# Estimates from a network trained on simulations for known or invented materials

HfPdAl in Pnma was studied in ML-DFT-r2SCAN, where its resistivity times mean free path along worst axis equals 27.2 ×10⁻¹⁶ Ω m².
Sr3Rh2Bi3 in Cmcm was studied in ML-DFT-r2SCAN, where its resistivity times mean free path along worst axis equals 47.8 ×10⁻¹⁶ Ω m².